# ML estimates

Calculations on Ga1 In1 S2 (space group C2/c, no. 15) with ML-r2SCAN+rVV10 yield a zero-point vibrational energy of 33 meV per atom.